| crystal | space group | system | method | result |
|---|---|---|---|---|
| Al3KTe2Se2 | Pmc21, #26 | carriers: holes | ML-HSE06 with spin-orbit coupling where it matters, averaged at 300 K, over all directions | mean hole mass in HSE06 0.8 mₑ |
| Sc5La3Se12 | P1, #1 | - | ML-r2SCAN meta-GGA | hole mass 0.7 m_e |